Surrogate-model predictions

Calculations on the complex formed by lanthanum incorporated on the hafnium sublattice and fluorine in an interstitial position in ferroelectric orthorhombic hafnium(IV) oxide with ML-predicted HSE yield a binding energy ((La_{Hf}-F_{i}) (q = -2) from La_{Hf} (q = -1) + F_{i} (q = -1), isolated defects minus complex) of 0.47 eV.
With surrogate HSE, we obtain for the complex formed by hafnium incorporated on the zirconium sublattice and a zirconium self-interstitial in monoclinic zirconium(IV) oxide (space group P21/c, #14) a binding energy ((Hf_{Zr}-Zr_{i}) (q = +4) from Hf_{Zr} (q = 0) + Zr_{i} (q = +4), isolated defects minus complex) of 0.2 eV.
Calculations on As on Si's site next to B on Si's site in α-quartz SiO2 (space group P3221) with ML-predicted HSE yield a binding energy (Fermi energy at the conduction band edge, isolated defects minus complex) of -0.58 eV.
Calculations on the complex formed by calcium incorporated on the aluminum sublattice and manganese incorporated on the aluminum sublattice in wurtzite aluminium nitride with surrogate HSE yield a binding energy (Fermi energy at mid-gap, isolated defects minus complex) of -0.2 eV.